Estimated by a model fitted to DFT

Task: estimate the estimated DFT-r2SCAN result for oxygen-vacancy-assisted migration of oxygen-site arsenic in monoclinic hafnium(IV) oxide (singly positive).
Answer: migration barrier 2.76 eV